Predictions of a model fitted to DFT for real and hypothetical materials:

crystal; symmetry; case; method; remark; result
BiNaTeSe; #216; neutral vacancy on the Te sublattice, Te-rich conditions; ML-r2SCAN+rVV10; -; defect formation energy 2.15 eV
Hf2FeSi4; Cmcm; (151) surface; ML-r2SCAN; -; work function 4.33 eV
interface of YxBi1−xInO3 (x = 0.5) with PbZrxGe1−xO3 (x = 0.25), pseudomorphic on Na0.5Ag0.5TaO3(001); -; -; an ML model of a dielectric-dependent hybrid + SOC; this method failed a lab check; valence band offset ΔEv (positive if lower in PbZr0.25Ge0.75O3) 0.21 eV
SnCr2Hf2AsO12; #12; -; ML-r2SCAN+U; -; hole effective mass mh* 5.1 m_0
SnCaBa; #129; vacancy on the Ba sublattice; ML-HSE06; further charges may be stable; charge-state transition level (0/-1) referenced to the VBM 0.00 eV
W3Pt2Pd2Ir2Zn3; #123; -; ML-r2SCAN; -; intraband plasma frequency 5.10 eV
MgTa2O6; Pbcn; (210) surface; ML-PBEsol; -; ionization potential 7.33 eV
Al3MnGe; #216; -; ML-r2SCAN; -; ΔEf 0.02 eV per atom
orthorhombic Y3TaO7(010) grown on pyrochlore Gd2Sn2O7(110); -; -; ML-r2SCAN+rVV10 with HSE06 band edges; 4f levels left out; valence band offset ΔEv (positive if lower in Gd2Sn2O7) 0.81 eV
Al2GaCuS5; #5; Sc incorporated on the Cu sublattice; ML-HSE06; further charges may be stable; charge-state transition level (0/-1) referenced to the VBM 2.71 eV
trigonal MgBr2(0001)/α-W(111) stack, fit 3; -; -; ML-r2SCAN+rVV10; this method failed a lab check; ideal work of separation 0.50 J/m^2
ZnBAsS; #137; vacancy on the S sublattice, defect formation energy minimized over growth conditions; ML-r2SCAN with HSE06 band edges; further charges may be stable; defect formation energy E^f for a mid-gap Fermi level 2.38 eV